Surrogate-model predictions

crystal & theory & remark & interfacial work of separation [J m⁻²] \\
\hline
Pm-3m ScPt3(111) on Fm-3m Rh(100) & ML-estimated r2SCAN+rVV10 & - & 4.34 \\
Sr(111) on B-terminated HfB$_2$(0001) & ML-estimated r2SCAN+rVV10 & this method has passed no lab check, and failed one on pairs that react & 3.23 \\
Tl(0001) on YAlO$_3$(100) & ML-estimated r2SCAN+rVV10 & this method failed a lab check: a work of adhesion's change between two substrates & 0.62 \\
Fm-3m Ag(100) on Fddd RuGa2(111) & ML-estimated r2SCAN+rVV10 & this method failed a lab check: work of separation & 2.13 \\